monolayer h-BN on Ti2CCl2 / ML-r2SCAN+rVV10 with HSE06 band edges (remark: this method failed a lab check) / Φ_Bn: 3.68 eV
monolayer MoSe2 on Rh(110) / ML-r2SCAN+rVV10 with HSE06 band edges (remark: this method failed a lab check) / Φ_Bn: 0.87 eV
monolayer MoSSe (Se side down) supported on HfSiS / ML-r2SCAN+rVV10 with HSE06 band edges (remark: this method failed a lab check) / Φ_Bn: 1.17 eV
monolayer InSe supported on NiSi2(110) / ML-r2SCAN+rVV10 with HSE06 band edges (remark: this method failed a lab check) / Φ_Bn: 0.52 eV
monolayer Sb2Te3 supported on W(110) / ML-r2SCAN+rVV10 with HSE06 band edges (remark: this method failed a lab check) / Φ_Bn: -0.18 eV
monolayer PdSe2 supported on TiC(100) / ML-r2SCAN+rVV10 with HSE06 band edges (remark: this method failed a lab check) / Φ_Bn: 0.93 eV
monolayer GeS supported on In(101) / ML-r2SCAN+rVV10 with HSE06 band edges (remark: this method failed a lab check) / Φ_Bn: 0.81 eV
monolayer WSSe (S side down) supported on NiSi2(110) / ML-r2SCAN+rVV10 with HSE06 band edges (remark: this method failed a lab check) / Φ_Bn: 0.87 eV
monolayer PbI2 on RuO2(110) / ML-r2SCAN+rVV10 with HSE06 band edges (remark: this method failed a lab check) / Φ_Bn: 1.17 eV
monolayer SnO supported on RuAl(110) / ML-r2SCAN+rVV10 with HSE06 band edges (remark: this method failed a lab check) / Φ_Bn: 1.87 eV
monolayer Bi2Te3 on Y(0001) / ML-r2SCAN+rVV10 with HSE06 band edges (remark: this method failed a lab check) / Φ_Bn: -0.68 eV
monolayer PdS2 supported on Pt(110) / ML-r2SCAN+rVV10 with HSE06 band edges (remark: this method failed a lab check) / Φ_Bn: 0.79 eV
monolayer MoSSe (S side down) supported on Al(111) / ML-r2SCAN+rVV10 with HSE06 band edges (remark: this method failed a lab check) / Φ_Bn: 0.28 eV
monolayer PbI2 supported on ZrSiTe / ML-r2SCAN+rVV10 with HSE06 band edges (remark: this method failed a lab check) / Φ_Bn: 0.71 eV
monolayer GaTe supported on Co(0001) / ML-r2SCAN+rVV10 with HSE06 band edges (remark: this method failed a lab check) / Φ_Bn: 0.57 eV
monolayer BiOI supported on Zn(0001) / ML-r2SCAN+rVV10 with HSE06 band edges (remark: this method failed a lab check) / Φ_Bn: -0.33 eV